Machine-learning estimates, not calculations

ML-predicted r2SCAN predicts that In_int^-1 in SiC in P63mc (4H) has a migration enthalpy of 1.84 eV.

surrogate r2SCAN predicts that migration of interstitial Se in CdTe in F-43m (zinc-blende, charge +2) has a diffusion barrier of 0.71 eV.

ML-estimated HSE06 predicts that Ba at a Be site next to Si at an O site in wurtzite BeO in P63mc has a pair binding energy at total charge +4 of 3.56 eV.

ML-estimated HSE06 gives substitutional yttrium on the molybdenum sublattice beside germanium replacing a molybdenum atom in bulk 2H-MoS2 (remark: shallow levels aren't counted) a -2/-3 charge-state transition energy above the VBM of 1.06 eV.

ML-predicted r2SCAN gives Te_N–V_N pair [+2] in GaN in P63mc (wurtzite) a migration barrier of 4.35 eV.

surrogate HSE06 predicts that Ga on the Al sublattice with Sc on the Al sublattice as its nearest neighbour in sapphire (Al2O3) (remark: shallow levels aren't counted) has an energy of the +1/0 transition above the valence band top of 0.28 eV.

ML-estimated HSE06 gives one N atom in an interstitial position next to Ga at a site normally held by In in bixbyite In2O3 (remark: shallow levels aren't counted) a location of ε(+2/+1) above the valence band edge of 1.43 eV.

estimated HSE06 predicts that a single Co interstitial in the first coordination shell of an empty Zr lattice site in Hf0.5Zr0.5O2 in hafnia's polar orthorhombic form, with Hf and Zr in alternate (001) planes has a binding energy evaluated at the host's own trapped hole's level of 1.63 eV.

ML-HSE06 gives a nearest-neighbor pair of Fe in place of one Ti atom and a B_Ti substitution in anatase TiO2 in I41/amd a complex binding energy, B_Ti(+1) + Fe_Ti(+1) → B_Ti–Fe_Ti(+2) of 0.52 eV.

surrogate HSE06 gives the nearest-neighbour pair of an extra H atom between lattice sites and one P atom in place of a host O atom in monoclinic HfO2 in P21/c (remark: shallow levels aren't counted) a position of the 0/-2 level above the VBM of 4.54 eV.

ML-estimated HSE06 gives an extra Li atom between lattice sites with one H atom in an interstitial position as its nearest neighbour in tungstenite (WS2) in P63/mmc a charge-conserving binding energy for H_i(-1) + Li_i(+1) → H_i–Li_i(0) of 1.11 eV.

surrogate HSE06 predicts that interstitially diffusing B in charge state +3 in β-Si3N4 has a rate-limiting migration barrier of 0.81 eV.

ML-r2SCAN gives S on the Si site paired with a Si vacancy in fluorite-type CoSi2 a migration barrier of 2.15 eV.

ML-HSE06 gives Zr atom at an interstitial site, q = +2 in zinc-blende ZnS a migration barrier of 1.37 eV.

ML-predicted HSE06 predicts that a complex of a W atom occupying a Ga site and W at an In site in crystalline InGaZnO4, with Ga and Zn ordered in rows (remark: shallow levels aren't counted) has a transition level above valence band (+4/+3) of 2.04 eV.

ML-HSE06 predicts that F on the As site paired with substitutional Fe on the Ga sublattice in CuAu-type InGaAs2 (an ordered alloy) has a binding energy in the neutral charge state of 1.24 eV.

estimated HSE06 gives As occupying one O site in the first coordination shell of the Hf interstitial in HfSiO4 in I41/amd (remark: shallow levels aren't counted) a transition level above valence band (0/-1) of 5.98 eV.

estimated HSE06 gives the Mn_i defect next to Cl substituting for O in monoclinic ZrO2 in P21/c an association energy for Cl_O(+1) + Mn_i(+1) → Cl_O–Mn_i(+2) of -0.01 eV.

surrogate r2SCAN predicts that Ba hopping via vacancies in BAs in F-43m (zinc-blende, on B's site, paired with a vacancy of B, charge +2) has a hopping barrier for long-range diffusion of 3.85 eV.

ML-HSE06 gives Ga interstitial, q = +3 in rutile GeO2 a hopping barrier for long-range diffusion of 0.31 eV.

estimated HSE06 gives Cl at an interstitial site immediately neighbouring substitutional Al on the La site in hexagonal La2O3 a binding energy, neutral complex from neutral partners of 0.65 eV.

surrogate r2SCAN gives Fe hopping via vacancies in TaN in P-6m2 (WC-type, on N's site, paired with a vacancy of N) a migration enthalpy of 4.45 eV.

ML-HSE06 gives one F atom in place of a host As atom as a nearest neighbour of the Be-on-Ga substitution in zinc-blende GaAs in F-43m a charge-conserving binding energy for Be_Ga(-1) + F_As(0) → Be_Ga–F_As(-1) of 0.52 eV.

ML-predicted r2SCAN gives Br migration by the interstitial mechanism in LaAlO3 in R-3c (rhombohedral, charge +1) a long-range migration barrier of 1.5 eV.

ML-predicted HSE06 predicts that the nearest-neighbour configuration of Mg substituting for Al and W substituting for Al in zinc-blende AlAs has a pair binding energy for a Fermi level at mid-gap of 0.42 eV.

ML-predicted HSE06 gives the Mn_Ti-V_Ti pair in tetragonal SrTiO3 a binding energy (positive if they attract) (Fermi level at the host's own trapped hole's level) of 0.24 eV.

ML-estimated HSE06 predicts that La on C's site next to S on C's site in C in Fd-3m has a binding energy of the +1 complex of 3.91 eV.

ML-predicted r2SCAN predicts that Fe_Ti + V_Ti complex in TiN in Fm-3m (rock-salt) has an energy barrier for diffusion (excluding formation) of 3.32 eV.

ML-estimated HSE06 predicts that Mn_Si with a neighbouring V_Si in charge state 0 in Si in Fd-3m (diamond-cubic) has a hopping barrier for long-range diffusion of 1.32 eV.

ML-predicted HSE06 predicts that a N_O substitution paired with zirconium replacing a zinc atom in wurtzite ZnO (remark: shallow levels aren't counted) has a CBM-referenced depth of ε(+2/+1) of 2.47 eV.

estimated HSE06 predicts that Sn substituting Ga and migrating via a Ga vacancy [0] in zinc-blende GaSb has a migration barrier of 1.81 eV.

ML-predicted r2SCAN predicts that Zr_Si–V_Si pair in TiSi2 in Fddd (C54) has a migration barrier of 1.74 eV.